Crystal	Space group	Case	Functional	Remark	Result
LaV in contact with a-HfO₂	-	-	ML-DFT-r2SCAN	a learned potential made the glass; this method failed a lab check	eWF 3.30 eV
PtSn/InAs(001) Schottky junction	-	-	ML-r2SCAN with HSE06 band edges	this method failed a lab check	n-SBH -0.33 eV
tetragonal Ca₃Cd₃Te₂Se₄	No. 107	-	ML-r2SCAN and HSE06	-	static dielectric constant ε_0 15.4
ZrSc6Sn6	P6/mmm	(0001) surface	ML-DFT-r2SCAN	-	work function 4.23 eV
cubic intermetallic La₅Rh₃In₂ (100) surface	No. 199	-	ML-DFT-r2SCAN	-	work function 2.83 eV
trigonal AlGeO₃	No. 162	-	ML-DFT-r2SCAN	-	high-frequency dielectric constant ε_∞ (r2SCAN) 3.29
a-Be₀.₉Ti₀.₁O₁.₁/GaN interface	-	-	ML-r2SCAN with hybrid band edges	a learned potential made the glass; this method failed a lab check	CBO (Be₀.₉Ti₀.₁O₁.₁ relative to GaN) 2.03 eV
orthorhombic intermetallic Zr₅Rh₂In₄ (120) surface	No. 55	-	ML-DFT-r2SCAN	-	work function 4.02 eV
Mo₃Ti in contact with a-Al₂O₃	-	-	ML-DFT-r2SCAN	a learned potential made the glass; this method failed a lab check	eWF 3.91 eV
TiTe₂/single-layer HfSe₂ contact	-	-	ML-r2SCAN+rVV10 with HSE06 band edges	this method failed a lab check	n-SBH 0.31 eV
tetragonal Cs₂TlZn₂F₇ (cesium thallium zinc fluoride)	No. 139	-	ML-DFT-HSE06	-	predicted VBM–CBM gap 5.72 eV
triclinic K₂VO₂(AsO₄)	No. 2	Sn_As	ML-DFT-HSE06	further charges may be stable	ε(0/+1) − E_v 1.22 eV
tetragonal MgGa₂SnP₄ (magnesium gallium tin phosphide)	No. 82	(110) slab, from the bulk band edges	ML-DFT-HSE06	-	IP 5.70 eV
monoclinic Ba₅Ac₁₈Si₁₃ (barium actinium silicide)	No. 6	-	ML-DFT-r2SCAN	-	Drude plasma frequency 1.12 eV
orthorhombic Ba₂Si₂P	No. 69	-	ML-r2SCAN+rVV10	-	enthalpy of formation -0.80 eV per atom
amorphous Ge91Mn9 oxide	-	-	ML-DFT-r2SCAN	a learned potential made the glass	formation energy -2.12 eV per atom
amorphous Si61Mg22Al17 oxide	-	-	ML-r2SCAN with HSE06's shift	a learned potential made the glass; this method failed a lab check	predicted Tauc optical gap 6.33 eV
amorphous Se₆₃Ge₂₀Te₁₇	-	-	ML-r2SCAN+D3	a learned potential made the glass	formation energy -0.08 eV per atom
amorphous B54Mg28Zr18 oxide	-	-	ML-r2SCAN with HSE06's shift	a learned potential made the glass; this method failed a lab check	predicted Tauc optical gap 5.79 eV
tetragonal SrPbGe₂Se₂O₂	No. 139	-	ML-DFT-r2SCAN	-	enthalpy of formation -1.28 eV per atom
cubic Hf₁₅Al₁₅Co₃Si₁₀Ru₂	No. 217	-	ML-DFT-r2SCAN	-	rigidity modulus 88 GPa
orthorhombic ordered Ga₀.₅Al₀.₅N	No. 26	Be_Al, in the growth that favours it most	ML-r2SCAN with HSE06 band edges	further charges may be stable	ΔH_f (E_F = E_VBM + E_g/2) 1.18 eV
film of Pt(111) on Bi₂S₃(100)	-	-	ML-r2SCAN+rVV10	this method failed a lab check	separation work 1.50 J m⁻²
interface of Al₀.₉₃₇₅Ga₀.₀₆₂₅As₀.₁₂₅Sb₀.₈₇₅ with AlSb, pseudomorphic on GaAs(001)	-	-	ML-HSE06 + SOC	this method failed a lab check	VBO (Al₀.₉₃₇₅Ga₀.₀₆₂₅As₀.₁₂₅Sb₀.₈₇₅ relative to AlSb) -0.07 eV
monoclinic ZnPbGe₂O₆	No. 15	-	ML-DFT-r2SCAN	without LO-TO splitting	ω_max(Γ) 859 cm^-1
β-Al0.5In0.25Ga1.25O3/β-Al0.75In0.25GaO3 on β-Al1.25Ga0.75O3(010)	-	-	an ML model of a dielectric-dependent hybrid + SOC	this method failed a lab check	CBO (β-Al₀.₇₅In₀.₂₅GaO₃ relative to β-Al₀.₅In₀.₂₅Ga₁.₂₅O₃) 0.32 eV
orthorhombic La₃Rh₂O₇ (lanthanum rhodium oxide)	No. 36	(100) slab	ML-DFT-r2SCAN	-	γ_surf 0.84 J m⁻²
film of TiAl(101) on ZrN(110)	-	-	ML-r2SCAN+rVV10	this method failed a lab check	ideal work of separation (W_sep) 3.36 J m⁻²
orthorhombic Ba₆Y₆In₁₄Ni₉Ir₃	No. 38	-	ML-DFT-r2SCAN	-	Drude plasma frequency 2.40 eV
amorphous Ta34Nb33Ti33 oxide	-	-	ML-DFT-r2SCAN	a learned potential made the glass	static dielectric constant ε_0 23.7
orthorhombic intermetallic Sr₂Mg₂Al	No. 43	-	ML-DFT-r2SCAN	-	enthalpy of formation -0.10 eV per atom
PbSnO3/Ca0.5Pb0.5Hf0.5Ti0.5O3 on CaZrO3(001)	-	-	an ML model of a dielectric-dependent hybrid + SOC	this method failed a lab check	VBO (PbSnO₃ relative to Ca₀.₅Pb₀.₅Hf₀.₅Ti₀.₅O₃) -0.61 eV